Crystal, Symmetry, Functional, Absorption cross section per unit volume of a small sphere in water from 700 to 1350 nm [μm²/μm³]
Sc2TiAl3Au6, P4/mmm, ML-r²SCAN, 5.64
Sc2ZnS, "R-3m, #166", ML-r²SCAN, 8.03
Ba2TlO2F2, "I4/mmm, #139", ML-r²SCAN, 16.1
Zr4SiSb2N, "P-3m1, #164", ML-r²SCAN, 5.19
La8PdAu2, "C2/m, #12", ML-r²SCAN, 3.87
Sc2Ag8Pb2Se5, "Imm2, #44", ML-r²SCAN, 3.74
BaSr2Hg9Sb9, "P1, #1", ML-r2SCAN+rVV10, 3.45
GaNb8, "I4/mmm, #139", ML-r²SCAN, 3.27
Ca3Ag3GeAs2, P-62m, ML-r²SCAN, 7.57
La6Sn2TeSe3, C2/m, ML-r2SCAN+rVV10, 9.9
ScAu2Si2, I4/mmm, ML-r²SCAN, 5.55
Nb3Pb2N, "I4/mmm, #139", ML-r²SCAN, 4.24
Zr6TaRh5, "Immm, #71", ML-r²SCAN, 3.80
LaYSc4B2S2, "P4/mmm, #123", ML-r²SCAN, 7.14
ScNb5C4, "C2/m, #12", ML-r²SCAN, 4.89
Cr2SiS4, "Fd-3m, #227", ML-r²SCAN, 12.8
Ba4PdSn, C2/c, ML-r²SCAN, 8.33
CsPt2Sn3, P-3m1, ML-r²SCAN, 5.92
Pd2TeSe4, Imma, ML-r²SCAN, 5.02
In7Ga, Fm-3m, ML-r²SCAN, 0.95
Ca2AgAl4Ge3, "P-4m2, #115", ML-r²SCAN, 5.05
TiNbCS2, P3m1, ML-r²SCAN, 7.87
Ti2Ru3Zn, Cmmm, ML-r²SCAN, 5.37
Sr5PtAu, "P21/m, #11", ML-r²SCAN, 7.66